Compound  Symmetry  Case  Functional  Remark  Result
Ta2B on H-terminated diamond(110)  -  -  ML-r²SCAN with HSE06 band edges  this method failed a lab check  n-type barrier height 4.82 eV
Cu4Pt9Al27  C2/m  (010) slab  ML-r2SCAN meta-GGA  -  WF 4.54 eV
Cu3Au (111)–WSi-terminated W5Si3 (110) interface  -  -  ML-r²SCAN+rVV10  this method failed a lab check  interface separation energy 3.58 J m-2
C  P63/mmc  La in dilute solid solution  ML-r²SCAN+rVV10  -  impurity solution energy relative to its pure element 6.91 eV